The following values are all machine-learning estimates of the named functional's results, rather than calculations or measurements. Some random noise has been added.

The short answer is that the ML-r2SCAN segregation energy per dopant atom for an interface between Rh and Si (111) containing the cobalt interstitial (remark: an idealized interface) is -1.51 eV.
Question: For nitrogen occupying one Ge site located at the Ge (111)/TiGe₂ boundary (remark: an idealized interface), what is the bulk-to-interface transfer energy (dopant energy at the best interface site minus that in the semiconductor) in ML-r2SCAN? Answer: -3.6 eV.
At the ML-r2SCAN level, the best-site segregation energy (interface minus semiconductor interior) for substitutional nitrogen on the Si site at the interface of SiGe (001) with an overlayer of Ag (remark: an idealized interface) is -1.5 eV.
Our ML-r2SCAN estimate of the interfacial segregation energy for an extra hydrogen atom between lattice sites in the interfacial region of CoSi/Si (110) (remark: an idealized interface) is -0.9 eV.
[ML-r2SCAN] The dopant segregation energy (positive if the dopant prefers the semiconductor interior to every interface site) for an interstitial titanium atom at the interface of Si (111) with an overlayer of VIr (remark: an idealized interface) is -1.8 eV.
In the case of an interface between ZrGe₂ (C49) and SiGe (001) containing one antimony atom in place of a host Si atom (remark: an idealized interface), the energy of segregation (dopant at the optimal interface site minus dopant in the semiconductor) from ML-r2SCAN is -0.8 eV.
